| Crystal | Symmetry | Theory | Effective hole mass parallel to the ab plane [mₑ] |
|---|---|---|---|
| FrCsCaCdF6 | R3c | ML-r2SCAN | 6.2 |
| Sr8P5Br | I-4 | ML-r2SCAN | 0.92 |
| KGd3I10 | No. 186 | ML-r2SCAN | 2.84 |
| Bi2AgFeO6 | R3 | ML-r²SCAN+U | 2.16 |
| InRb4Sb5 | No. 160 | ML-r²SCAN+rVV10 | 1.66 |
| KAsF6 (potassium hexafluoroarsenate) | No. 132 | ML-r2SCAN | 7.5 |
| Nd2MgO4 | P42/ncm | ML-r²SCAN+U | 2.03 |
| Rb2InScS4 | I-4 | ML-r²SCAN+rVV10 | 2.75 |
| KSrNpS4 | I4mm | ML-r²SCAN+rVV10 | 1.39 |
| CoSiF6 | P-42m | ML-r²SCAN+U | 27.1 |
| Ba3Cu2O5 | No. 123 | ML-r2SCAN | 0.66 |
| HfVI6 | No. 162 | ML-r²SCAN+U+rVV10 | 14.2 |
| Rb2MgMnCl6 | No. 166 | ML-r²SCAN+U+rVV10 | 3.4 |
| K2CuCdCl6 | No. 139 | ML-r²SCAN+rVV10 | 1.50 |
| AuHSeI | No. 160 | ML-r²SCAN+rVV10 | 0.73 |
| Tb2HTe2F | No. 187 | ML-r2SCAN | 0.33 |